{"compound": "amorphous Y50Hf50 oxide", "method": "ML-r2SCAN+rVV10", "remark": "a learned potential made the glass", "energy of formation from the elements [eV atom⁻¹]": -3.77}
{"compound": "RuSbTe(11-1) surface", "space_group": "P21/c, No. 14", "method": "ML-r2SCAN+rVV10", "specific surface energy [J m-2]": 1.30}
{"compound": "Ba6Sc2W3O18", "space_group": "R-3m, No. 166", "method": "ML-HSE06", "electronic part of the relative permittivity (εel)": 4.29}
{"compound": "U3Co8Ru3Au4", "space_group": "R-3m, No. 166", "method": "ML-r2SCAN", "resistivity ρ at 300 K [micro-ohm cm]": 62}
{"compound": "YHf5N4(401) surface", "space_group": "C2/m, No. 12", "method": "ML-r2SCAN", "specific surface energy [J m-2]": 1.94}
{"compound": "InW on amorphous HfSiO4", "method": "ML-r2SCAN", "remark": "a learned potential made the glass; this method failed a lab check", "effective work function [eV]": 4.27}
{"compound": "InSe (indium monoselenide)", "space_group": "P63/mmc, No. 194", "system": "interstitial In diffusion, ion charge: 2, path: the easiest", "method": "ML-r2SCAN+rVV10 on a learned potential's paths", "migration energy barrier [eV]": 0.54}
{"compound": "PtSn2 on GaN(0001)", "method": "ML-r2SCAN with HSE06 band edges", "remark": "this method failed a lab check", "Schottky barrier to the conduction band [eV]": 0.94}
{"compound": "Li4Ge3Ti5O16", "space_group": "Cm, No. 8", "method": "ML-r2SCAN+U, with HSE06's ε∞", "static dielectric constant κ": 21.1}
{"compound": "Se-Ge-Te-As glass (20 at.% Ge, 10 at.% Te and 9 at.% As, balance Se)", "method": "ML-r2SCAN with HSE06's shift", "remark": "a learned potential made the glass; this method failed a lab check", "estimated Tauc gap [eV]": 1.52}
{"compound": "Sc5NiPt4", "space_group": "P4/mmm", "system": "(110) surface", "method": "ML-BEEF-vdW, on RPBE's structures", "adsorption energy ΔE_H calculated with the BEEF-vdW functional [eV]": -0.54}
{"compound": "Ir(110) contact to AgScO2(01-12)", "method": "ML-r2SCAN+rVV10 with HSE06 band edges", "remark": "this method failed a lab check", "Schottky barrier to the conduction band [eV]": 1.56}
{"compound": "Ag3V4O12", "space_group": "Im-3, No. 204", "method": "ML-r2SCAN+rVV10", "bulk modulus [GPa]": 194}
{"compound": "Sc3FeSi3", "space_group": "C2/m, No. 12", "system": "pair of Fe_Si and Si_Fe antisite defects, charge: 0", "method": "ML-r2SCAN", "site-exchange energy for two neighboring atoms [eV]": 1.86}
{"compound": "KRa2ScO4(001) surface", "space_group": "I-42m, No. 121", "method": "ML-r2SCAN", "ionization potential (IP) [eV]": 3.01}
{"compound": "Ag2CoH4", "space_group": "I-42m, No. 121", "method": "ML-r2SCAN+U+rVV10", "CBM effective mass [m0]": 0.63}
{"compound": "Ni18SiSb17", "space_group": "R3m, No. 160", "method": "ML-r2SCAN", "estimated band gap [eV]": 0.00}
{"compound": "P-3m1 MgCl2(0001) on R3c LiTaO3(11-20)", "method": "ML-r2SCAN+rVV10 with HSE06 band edges", "VBM of MgCl2 relative to LiTaO3 [eV]": -0.40}
{"compound": "amorphous As74Mg26 oxide", "method": "an ML model of a learned potential", "mass per unit volume [g/cm³]": 3.49}
{"compound": "La2NiRu3B4", "space_group": "C2, No. 5", "method": "ML-r2SCAN", "shear modulus G [GPa]": 64}
{"compound": "Be3WN4", "space_group": "Pmn21, No. 31", "system": "K_i", "method": "an ML model of the study of a defect (r2SCAN, against HSE06's band edges)", "remark": "further charges may be stable", "defect formation enthalpy at mid-gap EF under the growth conditions most favourable to the defect [eV]": 7.53}
{"compound": "Im-3m Nb(100) on Fmmm Rb2P3(011)", "method": "ML-r2SCAN+rVV10 with HSE06 band edges", "remark": "this method failed a lab check", "Schottky barrier to the conduction band [eV]": 0.80}
{"compound": "Ba4Ge4TeSe", "space_group": "C2/m", "method": "ML-r2SCAN", "r2SCAN electronic dielectric constant": 7.73}
{"compound": "RbTlSnTeS2", "space_group": "P-1", "system": "(011) surface", "method": "ML-r2SCAN", "specific surface energy [J m-2]": 0.12}